Rough figures, taken from calculations and perturbed at random.

System: the GaSe/MoSSe vdW heterojunction (remark: this method failed a lab check: barrier for holes); functional: approximate r2SCAN+rVV10 with HSE06 band edges; valence band offset (bottom layer relative to the top layer): 0.12 eV.
Entry for substitutional As on Ge site 1 of plane 2, with 2 Ge and 2 Si nearest neighbors, in sample 2 of an amorphous Ti$_{0.50}$(Si,Ge)0.50 contact to Si$_{0.5}$Ge$_{0.5}$: approximate HSE06 + spin-orbit coupling bulk-to-site segregation energy = about -0.88 eV.
In approximate r2SCAN, the E$_m$ (3D) associated with interstitial Mo diffusion in zinc-blende boron arsenide (net charge 0) (remark: In r2SCAN the search met a form with two or more host atoms on other elements' sites, 2.7 eV under the path's top) is 3.8 eV.
Going by approximate r2SCAN, the W$_{sep}$ (unrelaxed) for Ru$_3$Tc in contact with a-ZrO$_2$ (remark: a learned potential made the glass) should be about 2.2 J m⁻².
